# Machine-learning estimates (not simulated directly)

RhScMg2Y13 (C2/m)
functional: ML-r2SCAN, quasi-harmonic to first order
mean linear thermal expansion coefficient at 300 K from r2SCAN: 10 ppm/K

Al2BiTbO6 (Imm2), (110) facet, from the bulk band edges
functional: ML-r2SCAN
remark: 4f levels left out
valence band maximum below the vacuum level: 6.5 eV

Rh6Al2Ra3BaO16 (P2_1/c)
functional: ML-r2SCAN+rVV10
predicted band gap: 1.3 eV

RuSc3Si3 (C2/m)
functional: ML-r2SCAN
modulus of rigidity (G): 79 GPa

InGa2Hf (P-3m1)
functional: ML-r2SCAN
formation energy from the elements: -0.2 eV per atom

amorphous zirconium-selenium (36 at.% Zr and 64 at.% Se)
functional: ML-r2SCAN
remark: a learned potential made the glass
static relative permittivity: 22

HfMgTi2P2PtO14 (Cmcm)
functional: ML-r2SCAN
electron band mass: 2.4 mₑ

Ni9FeCa2 (Fmm2)
functional: ML-r2SCAN
modulus of rigidity (G): 62 GPa

TaC(100)–single-layer MoTe2 interface
functional: ML-r2SCAN+rVV10 with HSE06 band edges
remark: this method failed a lab check
ΦBn: 0.3 eV

NpKF8 (P4/nmm)
functional: ML-r2SCAN
formation energy from the elements: -2.9 eV per atom

SrO(001) with a Ca(111) overlayer
functional: ML-r2SCAN+rVV10 with HSE06 band edges
ΦBn: 0.7 eV

Zr3SiO8 (I-42m), neutral oxygen vacancy (V_{O}), O-rich growth conditions
functional: ML-r2SCAN
defect formation energy: 6.2 eV

CuAlO2(01−12) with a Fe(110) overlayer
functional: ML-r2SCAN+rVV10 with HSE06 band edges
ΦBn: 1.7 eV

ordered Mg0.25Cd0.75O (Cm)
functional: ML-r2SCAN, quasi-harmonic to first order
mean linear thermal expansion coefficient at 300 K from r2SCAN: 3 ppm/K

KPO3NH3 (P2_1/c)
functional: ML-r2SCAN
predicted band gap: 5.6 eV

Pt4BeC2Ag (R-3m)
functional: ML-r2SCAN, quasi-harmonic to first order
mean linear thermal expansion coefficient at 300 K from r2SCAN: 10 ppm/K

Ca3Ba9Se8S4 (P2_1/m), T/K = 300
functional: ML-r2SCAN+rVV10
isotopically pure lattice thermal conductivity: 2.5 W/m·K

Cu2SiSeS2 (Imm2)
functional: ML-r2SCAN
ε∞ (r2SCAN): 9

AlGa5Sr2Ba2O12Te (C2)
functional: ML-r2SCAN
formation energy from the elements: -2.6 eV per atom

Ir3Ga on amorphous HfO2
functional: ML-r2SCAN
remark: a learned potential made the glass
rigid work of separation: 1.7 J m-2

ZnIn6As4Se4 (Pca21)
functional: ML-r2SCAN+rVV10
modulus of rigidity (G): 22 GPa

CoCdP2O7 (P1), (1-10) facet
functional: ML-r2SCAN+U
surface energy γ: 0.7 J m-2

Zr4Ta8P9S2N (P3m1), P and N on each other's sites, charge: 0
functional: ML-r2SCAN
formation energy of a close antisite pair: 2.2 eV

Sn in the Ta matrix (T = 750 K)
functional: ML-r2SCAN
grain-boundary segregation free energy ΔG_seg: -0.4 eV